Estimates, from a fitted model

For each compound: ML-estimated mean atomic volume [Å³ per atom]; ML-estimated melting point [kelvin]; ML-estimated bulk modulus [gigapascals]; ML-estimated Debye temperature [K]
RbCrO2, 13.10 1800 129 461
MgNaP, 21.4 1400 42.5 432
PrOsPd4, 17.15 1700 164 253
LaSnNbY2O9, 13.25 2100 142 464
SrZrGe2Se7 [C2], 26.3 1200 34.2 201
K3Li5Cr3Si2O17, 13.13 1000 41.5 412
Ba2Co2B, 26.5 1100 28.5 168
KLaSiSe4, 29.0 1200 23.3 187
Li2CsSb, 30.4 1000 16.5 192
Sr6Na2Mo2N8O, 17.22 1500 69 340
LiVH6C3O7, 9.69 640 28.7 394
InBiP2S6, 23.2 960 29.7 205
CaHfCuSnO6, 11.78 2000 153 455
Sr2CuCl6, 25.5 910 32.4 228
Ce6FeH4N2Cl2, 18.19 1500 68 279
NbS2I2, 28.7 880 23.1 169
Zn0.14Mn2.86O4, 10.76 1800 170 492
AuAs3S4F6, 19.66 470 14.7 175
NaH5C5, 10.19 500 12.7 323
In10SnSi8Ru18, 14.90 1800 202 375
PrMg4Fe, 22.4 930 51 298
ZrIrP, 15.27 2300 218 377
Co6Ag9Se5, 16.68 1000 85 201
ZnCo, 12.38 1300 147 401